La4CoFe3O12 (P-1) | ML-r²SCAN+U and HSE06 | refractive index (RI): 2.3
Sr3Ge2La6O16 (P-1) | ML-r²SCAN | infrared intensity sum: 20249 km/mol